ML estimates for real and hypothetical materials:

ML-HSE06 run on Ga2InP3 (P3m1) finished: predicted band-gap energy = 1.80 eV